According to ML-r2SCAN+rVV10, a-SnO₂-ZnO-In₂O₃ (molar ratio 72.1:26.4:1.5) (remark: a learned potential made the glass) has a mass density ρm of 6.42 g cm⁻³. At the ML-HSE06 level, La1 O6 Tm3 (Ia3̄, no. 206) (remark: 4f levels left out) shows an estimated energy band gap of 5.16 eV. According to ML-r2SCAN with HSE06's shift, amorphous As13Sb30Ge35Te22 (remark: a learned potential made the glass; this method failed a lab check) has an estimated Tauc gap of 0.27 eV. According to ML-r2SCAN+rVV10 with HSE06 band edges, C2/c LiTa₃O₈(110)/Fm3̄m CaSe(100), coincidence cell 2 has a VBO (LiTa₃O₈ − CaSe) of -3.51 eV. At the ML-r2SCAN+U level, a (001)-oriented Ba2 Br1 Ca4 Co1 O8 surface (Pmma, no. 51) (from the bulk band edges) shows a VBM depth below vacuum of 4.44 eV. According to ML-r2SCAN, Li1 O2 V1 (Pna2₁, no. 33) has an εs of 10.5. According to ML-r2SCAN, largely disordered HfRu/amorphous SiO₂ (remark: a learned potential made the glass; this method failed a lab check) has a WF_eff of 3.76 eV. According to ML-r2SCAN+U and HSE06, Ba2 Cr1 Mo1 O8 (I4₁md, no. 109) has an εs of 9.4.